Estimated by a model fitted to DFT

[surrogate HSE06] bixbyite In2O3, substitutional Re on the In site directly beside one Nb atom in place of a host In atom (remark: shallow levels aren't counted): thermodynamic +4/+3 level above the valence band = 1.6 eV
[ML-estimated HSE06] silicon, substitutional Cl on the Si site with a single Sn atom replacing Si as its nearest neighbour (remark: shallow levels aren't counted): transition level above valence band (+2/+1) = 0.55 eV
[surrogate HSE06] alpha-quartz SiO2, substitutional Lu on the Si sublattice paired with N in place of one O atom (remark: shallow levels aren't counted): transition level above valence band (-1/-2) = 5.28 eV
[ML-estimated HSE06] zincite (ZnO), Se on the O sublattice adjacent to the K_Zn substitutional defect (remark: shallow levels aren't counted): energy of the +3/+1 transition above the valence band top = 0.64 eV
[ML-estimated HSE06] monoclinic ZrO2, Si on Zr's site next to interstitial Cr (remark: shallow levels aren't counted): -1/-2 level, VBM-referenced = 4.83 eV
[ML-estimated HSE06] monoclinic HfO2 [P21/c], Be substituting for Hf in the first coordination shell of a single F interstitial (remark: shallow levels aren't counted): energy of the -1/-3 transition above the valence band top = 2.35 eV
[ML-estimated HSE06] beta-Si3N4, one C atom in place of a host Si atom in the first coordination shell of the Sn_Si substitutional defect (remark: shallow levels aren't counted): energy of the +1/0 transition above the valence band top = 0.6 eV
[surrogate HSE06] 4H-SiC, Ti_Si-Fe_i complex (remark: shallow levels aren't counted): 0/-1 ionization level above the VBM = 2.92 eV
[surrogate HSE06] zinc-blende InP [F-43m], Sn_In substitution beside silver substituting for indium (remark: shallow levels aren't counted): 0/-1 level relative to the VBM = 0.32 eV
[surrogate HSE06] Hf0.5Zr0.5O2 in hafnia's polar orthorhombic form, with Hf and Zr in alternate (001) planes, complex of Na on the Zr sublattice and Ga substituting for Hf at nearest-neighbour separation (remark: shallow levels aren't counted): transition level above valence band (-2/-4) = 1.98 eV
[estimated HSE] 2H-WSe2 [P6_3/mmc], complex of the H interstitial and the vanadium interstitial (remark: shallow levels aren't counted): transition level above valence band (+1/0) = 0.92 eV
[surrogate HSE06] corundum (Al2O3), tin substituting for aluminum beside a molybdenum atom occupying an aluminum site (remark: shallow levels aren't counted): transition level above valence band (-2/-3) = 7.8 eV